| crystal | theory | remark | interface separation energy [J/m2] |
|---|---|---|---|
| Cr(110) on LaGaO3(120) (orthorhombic perovskite structure) | ML-r2SCAN+rVV10 | this method failed a lab check | 2.25 |
| film of Re(0001) on ZrC(001) | ML-r2SCAN+rVV10 | this method failed a lab check | 3.39 |